Machine-learning estimates, not calculations

surrogate hybrid DFT (HSE06) gives the chromium-vacancy pair (Cr_i–V_O) in monoclinic zirconium dioxide in P21/c, #14 a binding energy Eb (V_O^2+ + Cr_i^3+ → (V_O-Cr_i)^5+, positive = bound) of -0.8 eV. ML-predicted hybrid DFT (HSE06) predicts that the phosphorus-potassium pair (P_i–K_i) in zinc blende gallium phosphide in F-43m, #216 (remark: shallow levels aren't counted) has a charge-state transition level (1+/0) referenced to the VBM of 0.74 eV. ML-predicted hybrid DFT (HSE06) gives the chlorine-lutetium pair (Cl_i–Lu_Sc) in cubic scandia in Ia-3, #206 (remark: shallow levels aren't counted) a charge-state transition level (0/1-) referenced to the VBM of 3.89 eV. surrogate hybrid DFT (HSE06) predicts that Li on Hf's site next to interstitial N in monoclinic HfO2 in P21/c has a binding energy Eb (Li_Hf^2- + N_i^2+ → (Li_Hf-N_i)^0, positive = bound) of 3.75 eV. estimated DFT (r2SCAN) predicts that diffusion of interstitial sulfur in corundum aluminum oxide in R-3c, #167 (q=0) has a migration barrier of 1.52 eV. ML-hybrid DFT (HSE06) gives the potassium-hydrogen pair (K_i–H_i) in diamond (carbon) a binding energy Eb (H_i^1- + K_i^1+ → (H_i-K_i)^0, positive = bound) of 2.03 eV. ML-hybrid DFT (HSE06) predicts that the copper-sulfur pair (Cu_i–S_O) in monoclinic gallium(III) oxide (remark: shallow levels aren't counted) has a charge-state transition level (4+/2+) referenced to the VBM of 1 eV. ML-predicted hybrid DFT (HSE06) predicts that the manganese-silver pair (Mn_i–Ag_In) in IGZO in P2/m, #10 (ordered alloy structure) (remark: shallow levels aren't counted) has a charge-state transition level (3+/2+) referenced to the VBM of 0.27 eV.